Estimates from a network trained on simulations (not first-principles results)

Calculations on BeNiMnSi in P21 with ML-r2SCAN yield an energy by which FM order is favored over the best competing order of -42 meV per magnetic atom.

With ML-r2SCAN, we obtain for ZrFeP2 in R3m an energy by which FM order is favored over the best competing order of -41 meV per magnetic atom.

Calculations on C3H3LiMnO6 in P213 with ML-r²SCAN+U yield an energy by which FM order is favored over the best competing order of -2 meV per magnetic atom.

With ML-r²SCAN+U, we obtain for FeMn3Cu4Lu8O20 in Pm an energy by which FM order is favored over the best competing order of -123 meV per magnetic atom.

Calculations on Sn2NiO6 in C2/m with ML-r²SCAN+U yield an energy by which FM order is favored over the best competing order of -5 meV per magnetic atom.

With ML-r2SCAN, we obtain for AlCoPd18Mo4Lu12 in P-3m1 an energy by which FM order is favored over the best competing order of -5 meV per magnetic atom.

With ML-r²SCAN+U, we obtain for CaMnO2 in R-3m an energy by which FM order is favored over the best competing order of -12 meV per magnetic atom.

Calculations on K3BaCe4NiFe7O20 in Pmm2 with ML-r2SCAN yield an energy by which FM order is favored over the best competing order of -146 meV per magnetic atom.

With ML-r2SCAN, we obtain for HfFe14Rh in Cmmm an energy by which FM order is favored over the best competing order of 86 meV per magnetic atom.

Calculations on Mn3O2(PtO3)2 in C2/c with ML-r²SCAN+U+rVV10 yield an energy by which FM order is favored over the best competing order of -13 meV per magnetic atom.

Calculations on Ti2AgGdO6 in Pmn21 with ML-r2SCAN yield an energy by which FM order is favored over the best competing order of 0 meV per magnetic atom.

With ML-r²SCAN+U, we obtain for Cu12In3YO18 in P-1 an energy by which FM order is favored over the best competing order of -58 meV per magnetic atom.

Calculations on AlGeVO5 in Pnma with ML-r2SCAN yield an energy by which FM order is favored over the best competing order of -21 meV per magnetic atom.

With ML-HSE06, we obtain for CoIr2Ge4 in Pm an energy by which FM order is favored over the best competing order of -5 meV per magnetic atom.

With ML-r2SCAN, we obtain for Ni11Co4Mg3 in Cmmm an energy by which FM order is favored over the best competing order of 13 meV per magnetic atom.

Calculations on IrMgBa2O6 in Fm-3m with ML-r2SCAN yield an energy by which FM order is favored over the best competing order of -65 meV per magnetic atom.

With ML-r²SCAN+U, we obtain for NbMn8Si15O40 in P-1 an energy by which FM order is favored over the best competing order of -4 meV per magnetic atom.

Calculations on Fe2Ba3Si3O12 in Ia-3d with ML-r²SCAN+U yield an energy by which FM order is favored over the best competing order of -6 meV per magnetic atom.

Calculations on Rh4Gd3Si2Se4N7 in P4bm with ML-r²SCAN+rVV10 yield an energy by which FM order is favored over the best competing order of -2 meV per magnetic atom.

Calculations on Fe12Gd2Sb7 in P-6 with ML-r2SCAN yield an energy by which FM order is favored over the best competing order of -33 meV per magnetic atom.

Calculations on Rh8Cu7Be2La2O21 in P-6m2 with ML-r²SCAN+U yield an energy by which FM order is favored over the best competing order of -3 meV per magnetic atom.

Calculations on Fe2As5O16 in P2/c with ML-r2SCAN yield an energy by which FM order is favored over the best competing order of -11 meV per magnetic atom.

With ML-r2SCAN, we obtain for NiMg15Si16As32 in P2 an energy by which FM order is favored over the best competing order of -4 meV per magnetic atom.

Calculations on BeIrFe2 in P42/mmc with ML-r2SCAN yield an energy by which FM order is favored over the best competing order of 62 meV per magnetic atom.